Estimated by a model fitted to DFT

crystal & symmetry & system & functional & remark & result \\
\hline
4H-SiC & - & complex of substitutional molybdenum on the silicon sublattice and silicon at a carbon site & ML-estimated HSE06 & - & pair binding energy at total charge +2 1.03 eV \\
HfO2 & Pca21 & Si atom occupying a Hf site next to an extra, interstitial Na atom & ML-predicted HSE06 & - & association energy for Si_Hf(0) + Na_i(+1) → Si_Hf–Na_i(+1) 0.82 eV \\
SiO2 & P3221 & migration of interstitial palladium, α-quartz, charge +2 & ML-estimated r2SCAN & - & hopping barrier for long-range diffusion 0.58 eV \\
Al2O3 & R-3c & N interstitial with charge -1, corundum & ML-r2SCAN & - & migration barrier 1.77 eV \\
wurtzite GaN & - & Ag on Ga's site next to P on N's site & surrogate HSE06 & shallow levels aren't counted & ε(+2/0) − E_V 0.61 eV \\
monoclinic ZrO2 & - & Sn on the Zr sublattice immediately neighbouring Si substituting for Zr & surrogate HSE06 & shallow levels aren't counted & 0/-2 level relative to the VBM 4.02 eV \\
bixbyite Sc2O3 & - & As on Sc's site next to Sn on Sc's site & ML-predicted HSE06 & - & energy released by the reaction As_Sc(0) + Sn_Sc(+1) → As_Sc–Sn_Sc(+1) 0.23 eV \\
wurtzite AlN & - & Ga_Al-Sr_Al complex & ML-predicted HSE06 & - & reaction energy gain for Ga_Al(0) + Sr_Al(-1) → Ga_Al–Sr_Al(-1) -0.03 eV \\
diamond cubic Si & Fd-3m & interstitial Co next to interstitial Na & surrogate HSE06 & shallow levels aren't counted & +1/0 level, VBM-referenced 1.02 eV \\
TiO2 & P42/mnm & Ni migration by the interstitial mechanism, rutile, charge 0 & ML-predicted HSE06 & - & hopping barrier for long-range diffusion 0.59 eV \\